Rough figures, taken from calculations and perturbed at random

monoclinic Ga2O3, sulfur atom occupying an oxygen site beside a magnesium atom occupying a gallium site; approximate HSE06; charge-conserving binding energy for Mg_Ga(-1) + S_O(+2) → Mg_Ga–S_O(+1): 0.42 eV
diamond-cubic Ge, N on Ge's site next to interstitial H; approximate HSE06 (remark: N_Ge–H_i(-1) may not be converged); Fermi-level-dependent binding energy at the conduction band's bottom: 1.71 eV
rock-salt MgO, vacancy of O next to a vacancy of O; approximate HSE06; binding energy (Fermi level at mid-gap): -0.26 eV
α-Al2O3, C on O's site next to C on O's site; approximate HSE06 (remark: C_O–C_O(+8) may not be converged; the host may rearrange around C_O–C_O(+8); C_O(+6) may not be converged; a level of C_O–C_O may be missing); Fermi-level-dependent binding energy at the valence band's top: -6.19 eV
monoclinic ZrO2 (P21/c), complex of the Mg_Zr substitutional defect and Ga on the Zr sublattice at nearest-neighbour separation; approximate HSE06 (remark: the host may rearrange around Ga_Zr–Mg_Zr(0)); complex binding energy, Ga_Zr(0) + Mg_Zr(0) → Ga_Zr–Mg_Zr(0): 1.09 eV
hexagonal La2O3 (P-3m1), complex of Y at a La site and a V_O vacancy; approximate HSE06; neutral complex dissociation energy: -0.22 eV
4H-SiC, P on C's site next to a vacancy of Si; approximate HSE06 (remark: P_C–v_Si(-1) can rearrange into a lower defect; P_C–v_Si can rearrange into a lower defect; v_Si can rearrange into a lower defect); energy gain upon P_C(+1) + v_Si(-2) → P_C–v_Si(-1): 3.22 eV
zinc-blende InP, complex of a Se atom occupying a P site and a Zn atom occupying an In site; approximate HSE06; association energy for Se_P(+1) + Zn_In(-1) → Se_P–Zn_In(0): 0.99 eV